| crystal | method | remark | result |
|---|---|---|---|
| amorphous Mg-Si-Ta-O (cation ratio Mg:Si:Ta = 56:31:13) | an ML model of a learned potential | - | mass density 3.7 g cm⁻³ |
| amorphous Si29.3La6.5Ti2.7O36.9N24.6 | an ML model of a learned potential | - | mass density 3.5 g cm⁻³ |
| amorphous Se-As-Ge (36 at.% As and 8 at.% Ge, balance Se) | ML-r2SCAN with HSE06's shift | a learned potential made the glass; this method failed a lab check | estimated Tauc band gap 1.6 eV |
| In0.125Al0.1875Ga0.6875Sb/Zn0.75Mg0.25S0.3125Te0.6875 interface, (001) orientation, at the in-plane lattice constant of GaSb | ML-HSE06 + SOC | this method failed a lab check | conduction band offset of Zn0.75Mg0.25S0.3125Te0.6875 with respect to In0.125Al0.1875Ga0.6875Sb 0.1 eV |